Predictions of a model fitted to DFT for possibly hypothetical materials:

We ran ML-HSE06 hybrid DFT on selenium-site nitrogen in Ba2B4Se13 (space group P2_1/c, monoclinic) (remark: further charges may be stable) and found that its trap level Et − Ev (0/-) is 0.80 eV.

We ran ML-r²SCAN+rVV10 with HSE06 band edges on oxygen-site nitrogen in V3Al2LiO8 (space group R-3m, rhombohedral) (remark: further charges may be stable) and found that its trap level Et − Ev (0/-) is 1.31 eV.

We ran ML-r²SCAN with HSE06 band edges on phosphorus-site nitrogen in Zn7P10 (space group Fdd2, orthorhombic) (remark: further charges may be stable) and found that its trap level Et − Ev (0/-) is 1.85 eV.

When lanthanum-site indium in LaBO3 (lanthanum orthoborate) (space group P2_1/m, monoclinic) is calculated with ML-r²SCAN with HSE06 band edges (remark: further charges may be stable), the trap level Et − Ev (0/-) is 4.20 eV.

When selenium-site antimony in GeAsSe (space group Pnna, orthorhombic) is calculated with ML-r²SCAN+rVV10 with HSE06 band edges (remark: further charges may be stable), the trap level Et − Ev (0/-) is 1.33 eV.

We ran ML-r²SCAN with HSE06 band edges on a missing bismuth atom in AuBiPb2S4 (space group Cm, monoclinic) (remark: further charges may be stable) and found that its trap level Et − Ev (0/-) is 0.17 eV.

We ran ML-r²SCAN+rVV10 with HSE06 band edges on S on As's site in GeSi2As3 (space group C2/m) (remark: further charges may be stable) and found that its trap level Et − Ev (0/-) is 1.13 eV.

When arsenic-site carbon in InAs (indium monoarsenide) (space group F-43m, cubic) is calculated with ML-HSE06 hybrid DFT (remark: further charges may be stable), the trap level Et − Ev (0/-) is 0.03 eV.